Surrogate-model predictions

At the ML-estimated HSE06 hybrid DFT level, W at the In position paired with C at the In position (WIn–CIn) in CuAu-I ordered In0.5Ga0.5As (ordered mixed crystal) shows a binding energy (positive if they attract) (between neutral defects) of 0.08 eV.

According to estimated HSE06 hybrid DFT, Co at an interstitial site paired with a substitutional Ge dopant (Co_i–Ge_C) in cubic diamond (C) has a binding energy (positive if they attract) (Ge_C(0) + Co_i(-1) → Ge_C–Co_i(-1)) of 0.69 eV.

According to ML-HSE06 hybrid DFT, Y at the Ga position paired with Mg at the Ga position (YGa–MgGa) in hexagonal GaN has a binding energy (positive if they attract) (Mg_Ga(0) + Y_Ga(0) → Mg_Ga–Y_Ga(0)) of 0.08 eV.

According to estimated HSE06 hybrid DFT, W on Ga's site next to interstitial F in beta-Ga2O3 (C2/m) has a binding energy (positive if they attract) (W_Ga(+2) + F_i(-1) → W_Ga–F_i(+1)) of 1.09 eV.

According to surrogate HSE06 hybrid DFT, Ni at an interstitial site paired with Li at the B position (Ni_i–Li_B) in hexagonal BN has a binding energy (positive if they attract) (Li_B(-2) + Ni_i(+1) → Li_B–Ni_i(-1)) of 3.85 eV.

At the ML-HSE06 hybrid DFT level, Si at the P position paired with S at the P position (SiP–SP) in cubic InP (#216) shows a binding energy (positive if they attract) (between neutral defects) of 1.61 eV.

According to estimated HSE06 hybrid DFT, Be at the Ga position paired with antisite As on the Ga sublattice (BeGa–AsGa) in zinc-blende GaAs (#216) has a binding energy (positive if they attract) (As_Ga(+2) + Be_Ga(-1) → As_Ga–Be_Ga(+1)) of 0.52 eV.

According to ML-estimated HSE06 hybrid DFT, Fe at the C position paired with B at the C position (FeC–BC) in 4H-SiC has a binding energy (positive if they attract) (B_C(-1) + Fe_C(0) → B_C–Fe_C(-1)) of 0.38 eV.

According to surrogate HSE06 hybrid DFT, Li at an interstitial site paired with Ta at the Zn position (Li_i–Ta_Zn) in B4 ZnO has a binding energy (positive if they attract) (Fermi level at the valence band's top) of -1.35 eV.

According to ML-predicted HSE06 hybrid DFT, Na at an interstitial site paired with As at the O position (Na_i–As_O) in baddeleyite (ZrO2) has a binding energy (positive if they attract) (As_O(+5) + Na_i(+1) → As_O–Na_i(+6)) of -0.43 eV.

According to ML-estimated HSE06 hybrid DFT, Ca on Al's site next to interstitial Li in θ-Al2O3 (C2/m) has a binding energy (positive if they attract) (Fermi level at the conduction band's bottom) of 0.33 eV.

According to surrogate HSE06 hybrid DFT, Mn on Sn's site next to Nb on Sn's site in rutile SnO2 (P42/mnm) has a binding energy (positive if they attract) (between neutral defects) of 1.23 eV.

According to estimated HSE06 hybrid DFT, Ni at an interstitial site paired with Li at the B position (Ni_i–Li_B) in zinc-blende BAs has a binding energy (positive if they attract) (between neutral defects) of 0.79 eV.

According to ML-HSE06 hybrid DFT, vanadium at an interstitial site paired with C at the Si position in zinc-blende Si0.5Ge0.5 (#216) (ordered mixed crystal) has a binding energy (positive if they attract) (C_Si(0) + vanadium_i(+2) → C_Si–vanadium_i(+2)) of 0.26 eV.

According to estimated HSE06 hybrid DFT, Be on Al's site next to F on As's site in zinc-blende AlAs (F-43m) has a binding energy (positive if they attract) (Be_Al(-1) + F_As(+2) → Be_Al–F_As(+1)) of 1.26 eV.

At the ML-predicted HSE06 hybrid DFT level, Zr on Hf's site next to interstitial vanadium (V, which isn't a vacancy) in monoclinic HfO2 (P21/c) shows a binding energy (positive if they attract) (Fermi level at the conduction band's bottom) of 0.17 eV.

According to ML-HSE06 hybrid DFT, Y on Cu's site next to interstitial Na in Cu2O (Pn-3m) has a binding energy (positive if they attract) (between neutral defects) of 0.14 eV.

At the ML-HSE06 hybrid DFT level, F at an interstitial site paired with In at the Si position (F_i–In_Si) in sinoite (Si2N2O) shows a binding energy (positive if they attract) (Fermi level at the conduction band's bottom) of -0.76 eV.

At the ML-estimated HSE06 hybrid DFT level, Be on Ce's site next to a vacancy of Ce in ceria (CeO2) (Fm-3m) shows a binding energy (positive if they attract) (Be_Ce(-2) + v_Ce(-2) → Be_Ce–v_Ce(-4)) of 0.71 eV.

At the estimated HSE06 hybrid DFT level, C at an interstitial site paired with Mg at the Al position (C_i–Mg_Al) in wurtzite AlN (#186) shows a binding energy (positive if they attract) (Mg_Al(-1) + C_i(-2) → Mg_Al–C_i(-3)) of -0.71 eV.

According to ML-HSE06 hybrid DFT, Y at the In position paired with Re at the In position (YIn–ReIn) in indium gallium zinc oxide InGaZnO4 (#10) (ordered mixed crystal) has a binding energy (positive if they attract) (Fermi level at the valence band's top) of 0.02 eV.

According to surrogate HSE06 hybrid DFT, a Zr vacancy paired with Cd at the Zr position (VZr–CdZr) in ordered Hf0.5Zr0.5O2 (#7) (ordered mixed crystal) has a binding energy (positive if they attract) (Fermi level at mid-gap) of -0.86 eV.

According to surrogate HSE06 hybrid DFT, Co at an interstitial site paired with Co at an interstitial site (Co_i–Co_i) in diamond cubic Si has a binding energy (positive if they attract) (Co_i(0) + Co_i(+1) → Co_i–Co_i(+1)) of 0.2 eV.

At the ML-estimated HSE06 hybrid DFT level, Cu at an interstitial site paired with La at the Ti position (Cu_i–La_Ti) in anatase TiO2 shows a binding energy (positive if they attract) (La_Ti(-1) + Cu_i(+2) → La_Ti–Cu_i(+1)) of 0.21 eV.

At the ML-estimated HSE06 hybrid DFT level, Sn on Si's site next to Y on Si's site in β-Si3N4 (P63/m) shows a binding energy (positive if they attract) (Sn_Si(0) + Y_Si(+1) → Sn_Si–Y_Si(+1)) of 0.2 eV.

At the ML-predicted HSE06 hybrid DFT level, an O vacancy paired with Cu at the Be position (VO–CuBe) in wurtzite BeO shows a binding energy (positive if they attract) (Cu_Be(0) + v_O(+2) → Cu_Be–v_O(+2)) of 1.14 eV.

According to ML-predicted HSE06 hybrid DFT, Cr at an interstitial site paired with C at the O position (Cr_i–C_O) in tetragonal SrTiO3 (#140) has a binding energy (positive if they attract) (C_O(-2) + Cr_i(+1) → C_O–Cr_i(-1)) of 0.57 eV.

According to ML-HSE06 hybrid DFT, Si on O's site next to interstitial Cr in rutile GeO2 (P42/mnm) has a binding energy (positive if they attract) (between neutral defects) of 2.49 eV.

According to ML-predicted HSE06 hybrid DFT, a Ca self-interstitial paired with Ni at the Ca position (Ca_i–Ni_Ca) in calcium fluoride CaF2 (#225) has a binding energy (positive if they attract) (Fermi level at mid-gap) of 0.52 eV.

According to ML-predicted HSE06 hybrid DFT, a substitutional N dopant paired with a substitutional Bi dopant (NGe–BiGe) in alpha-Ge has a binding energy (positive if they attract) (between neutral defects) of 1.69 eV.

According to ML-HSE06 hybrid DFT, Ga on La's site next to Zn on Al's site in rhombohedral LaAlO3 (R-3c) has a binding energy (positive if they attract) (Ga_La(-2) + Zn_Al(-1) → Ga_La–Zn_Al(-3)) of -0.07 eV.

At the ML-HSE06 hybrid DFT level, C at an interstitial site paired with C at an interstitial site (C_i–C_i) in zinc-blende GaSb shows a binding energy (positive if they attract) (Fermi level at the conduction band's bottom) of 1.74 eV.